Rough figures, taken from calculations and perturbed at random.

Using approximate HSE06, we find that the binding energy Eb for neutral pair from neutral constituents (energy released on pairing) for the nitrogen–hydrogen complex (N_O–H_i) in alpha-quartz silica is 5.9 eV.
Approximate HSE06 predicts the (−1/0) acceptor level below the conduction band for the fluorine–zirconium complex (F_O–Zr_Sc) in C-type scandium oxide to be about -0.01 eV.
Q: What is the approximate HSE06 binding energy Eb for neutral pair from neutral constituents (energy released on pairing) for the sodium–hydrogen complex (Na_Sr–H_i) in antiferrodistortive strontium titanate (remark: sensitive to the host's soft mode; the perfect host can distort, which the reference lacks)? A: 3.0 eV.
In approximate r²SCAN+rVV10, the work of separation W_sep associated with the orthorhombic ScAlN2(110) [wurtzite (10-10)]/cubic strontium titanate (110) interface is about 1.41 J/m^2.
When Br migration by the interstitial mechanism in InGaZnO4 (P2/m, ordered crystalline, charge +1) is treated with approximate r²SCAN, the diffusion barrier in the (0 0 1) plane (upper limit) is 1.67 eV.
Approximate r²SCAN | beryllium substituted for germanium or silicon at the interface of Si0.75Ge0.25 grown on Si(001) (1.69×10¹⁴ per cm²) (remark: the alloy is an ordered stand-in) | energy of segregation from the silicon interior to the interface | about -0.29 eV
In the case of substitutional S on Si site 1 of plane 2, with 4 Si nearest neighbors, in sample 14 of an amorphous Ti0.50Si0.50 contact to Si, the E_seg (bulk → site) from approximate HSE06 + SOC is about -1.9 eV.
